Values estimated by a neural network for possibly hypothetical materials (not simulated directly)

Crystal	Functional	Remark	Density [g/cc]
amorphous B$_{31}$C$_{4}$Co$_{24}$Fe$_{41}$	ML-r²SCAN	a learned potential made the glass	7.3
amorphous Y51Hf49 oxide	ML-r2SCAN+rVV10	a learned potential made the glass	7.3
amorphous B$_{0.92}$Hf$_{0.08}$O$_{x}$N$_{y}$ (N/(N+O) = 0.54)	ML-r2SCAN+rVV10	a learned potential made the glass	2.9
amorphous Ge$_{0.63}$B$_{0.37}$O$_{1.815}$	ML-r2SCAN+rVV10	a learned potential made the glass	3.1
amorphous S$_{28}$Sb$_{25}$Te$_{47}$	ML-r2SCAN+rVV10	a learned potential made the glass	5.1
amorphous As$_{32}$Ge$_{9}$Te$_{59}$	ML-r2SCAN+rVV10	a learned potential made the glass	5.3
amorphous Ta$_{0.65}$B$_{0.14}$Ti$_{0.14}$Si$_{0.07}$O$_{2.255}$	ML-r2SCAN+rVV10	a learned potential made the glass	6.2
amorphous As50P41Zr9 oxide	ML-r2SCAN+rVV10	a learned potential made the glass	3.5
amorphous Ta$_{0.65}$Hf$_{0.28}$Zn$_{0.07}$O$_{2.255}$	ML-r2SCAN+rVV10	a learned potential made the glass	8.1
amorphous Si$_{0.81}$Sc$_{0.19}$O$_{1.905}$	ML-r2SCAN+rVV10	a learned potential made the glass	2.5
amorphous Hf$_{0.65}$Zr$_{0.15}$Sn$_{0.14}$Si$_{0.06}$O$_{x}$N$_{y}$ (N/(N+O) = 0.11)	ML-r2SCAN+rVV10	a learned potential made the glass	8.2
amorphous Ta54Ge46	ML-r²SCAN	a learned potential made the glass	12.5